Approximate values from a learned model for materials that may not exist

ML-DFT (r2SCAN) run on Co/AlGaN2(0001) contact finished: interfacial energy = 2.7 J/m2
ML-DFT (r2SCAN) run on Eu/ZnSe(001) contact finished: interfacial energy = -4.5 J/m2
ML-DFT (r2SCAN) run on NbO/AlAs(110) contact finished: interfacial energy = -0.6 J/m2
ML-DFT (r2SCAN) run on ZrNi3/InAlAs2(001) contact finished: interfacial energy = 0.8 J/m2
ML-DFT (r2SCAN) run on MgAu/ZnO(000-1) contact finished: interfacial energy = -1.8 J/m2
ML-DFT (r2SCAN) run on Nb3In/3C-SiC(001) contact finished: interfacial energy = 1.7 J/m2
ML-DFT (r2SCAN) run on YB12/AlGaSb2(110) contact finished: interfacial energy = 1.4 J/m2
ML-DFT (r2SCAN) run on PtAl2/Ge(001) contact finished: interfacial energy = 1.0 J/m2